Estimated by a model fitted to DFT

At the ML-r2SCAN+rVV10 level, orthorhombic Cu2SnTe3(121) grown on tetragonal IrO2(100) shows a work of separation of 1.2 J/m². According to ML-r2SCAN+rVV10, cubic Al(111) grown on orthorhombic Ni2Si(001) has a work of separation of 3.3 J/m².